Surrogate-model predictions for real and hypothetical materials (not simulated directly).

- intermetallic La$_{3}$TaIn$_{3}$Sn$_{2}$ (P$\bar{6}$2m): ML-r2SCAN Poisson ratio (ν) 0.264